Machine-learning estimates, not calculations

crystal & symmetry & case & functional & remark & result \\
\hline
rutile GeO2 & P42/mnm & substitutional B on the Ge sublattice paired with a Cl_O substitution & ML-predicted HSE06 & - & binding energy (positive if they attract) (Fermi level at mid-gap) 1.49 eV \\
2H-WSe2 & - & Sc_W-Cl_i complex & ML-estimated HSE06 & - & binding energy (positive if they attract) (Fermi level at mid-gap) 1.48 eV \\
rock-salt TiN & - & Pd_N–V_N complex & surrogate r2SCAN & - & long-range migration barrier 3.37 eV \\
zinc-blende BAs & - & V_B-Cl_i complex & ML-HSE06 & - & pair binding energy at total charge -2 2.51 eV \\
cuprite Cu2O & - & vacancy on the O site beside Ti on the Cu site & ML-predicted HSE06 & shallow levels aren't counted & position of the 0/-1 level above the VBM 1.93 eV \\
orthorhombic Si2N2O & - & interstitial Hf atoms [+4] & estimated r2SCAN & - & migration enthalpy 1.52 eV \\
Si & - & interstitial W atoms in the 0 charge state, diamond-cubic & surrogate r2SCAN & - & migration barrier 1.93 eV \\
monoclinic hafnium(IV) oxide & P21/c & vanadium at an interstitial site complexed with a F-for-O substitution & estimated HSE06 & - & complex binding energy for neutral defects (> 0 is attractive) 1.08 eV \\
rock-salt MgO & - & Ge in place of one Mg atom paired with a F_i interstitial & estimated HSE06 & - & complex binding energy with E_F at the valence band's top -0.59 eV \\
β-Si3N4 & - & C_Si-Sn_Si complex & ML-predicted HSE06 & - & complex binding energy for total charge -2 1.06 eV \\
wurtzite ZnO & - & interstitially diffusing Ti in the +2 charge state & surrogate r2SCAN & - & hopping barrier for long-range diffusion 1.06 eV \\
c-In2O3 & - & complex of beryllium replacing an indium atom and a Se_O substitution & estimated HSE06 & - & reaction energy gain for Be_In(-1) + Se_O(+2) → Be_In–Se_O(+1) 2.25 eV \\